Properties predicted by machine learning (not first-principles results):

With ML-DFT (r2SCAN), we obtain for the (111) surface of NiAgIn4 in P4/nbm a H$_2$O adsorption energy (r2SCAN) of -0.4 eV. With an ML model of the study of adsorption in HSE06+D4 (starting from r2SCAN's structures), we obtain for the Ba$_3$Sn$_2$Sb$_4$(20-1) surface in C2/c a CO adsorption energy (HSE06+D4) of -0.3 eV. Calculations on the (010) surface plane of Rh4Y3Mn in Cmmm, No. 65 with ML-RPBE yield a H adsorption energy (RPBE) of -0.7 eV. With ML-RPBE, we obtain for the (001) surface of ScPt5Al2 in I4/mmm a RPBE adsorption energy of CO of -0.8 eV. With ML-RPBE, we obtain for the (100) surface of Y6AlAg3Ir5Pt2 in Pmm2 a RPBE adsorption energy of CO of -1.8 eV. Calculations on the LaYSc$_2$Al$_5$(101) surface in I-4m2 with an ML model of the study of adsorption in HSE06 (starting from r2SCAN+rVV10's structures) yield an E$_{ad}$ of Cl using HSE06 of -2.6 eV. Calculations on the NbPdS$_3$(11-2) surface in C2/m with ML-RPBE yield a N adsorption energy (RPBE) of 1.3 eV. Calculations on the Mg(100) surface in Im-3m with ML-RPBE yield an O adsorption energy (RPBE) of -1.9 eV. With ML-DFT (r2SCAN), we obtain for the (100) surface of EuMg5InNi5 in P21/m a r²SCAN ΔE$_{ads}$(C) of 2.5 eV. Calculations on the CdZn$_3$Sb$_2$P$_6$(10-2) surface in P2$_1$ with an ML model of the study of adsorption in HSE06 (starting from r2SCAN+rVV10's structures) yield an E$_{ad}$ of S using HSE06 of 0.0 eV. Calculations on the BiPdSb(10-12) surface in P6$_3$/mmc with ML-DFT (r2SCAN) yield a r²SCAN ΔE$_{ads}$(N) of 1.5 eV. With ML-RPBE, we obtain for the (0001) surface of Ir2As in P-62m a N adsorption energy (RPBE) of 0.0 eV. Calculations on the FePd$_7$(001) surface in I4/mmm with ML-DFT (r2SCAN) yield a r²SCAN ΔE$_{ads}$(O) of 1.1 eV. Calculations on the Y$_3$Fe$_6$Si$_4$N$_8$(011) surface in Immm with ML-DFT (r2SCAN) yield a r²SCAN ΔE$_{ads}$(C) of 2.3 eV. With an ML model of the study of adsorption in HSE06+D4 (starting from r2SCAN+rVV10's structures), we obtain for the Ag$_2$HfSiO$_5$(001) surface in P2$_1$/c a hydrogen adsorption energy E$_{ads}$ at the HSE06-D4 level of 0.0 eV. With ML-RPBE, we obtain for the ScZrCu$_6$(001) surface in Pmm2 a Cl adsorption energy (RPBE) of -2.0 eV.